Surrogate-model predictions

Crystal; Case; Functional; Result
zinc-blende GaAs; Ga vacancy beside a Se atom occupying an As site; surrogate HSE06; complex binding energy with E_F at the valence band's top 0.66 eV
4H-SiC; Ag replacing a Si atom next to substitutional Ba on the Si sublattice; ML-estimated HSE06; binding energy (positive if they attract) (Ag_Si(-1) + Ba_Si(-1) → Ag_Si–Ba_Si(-2)) 0.66 eV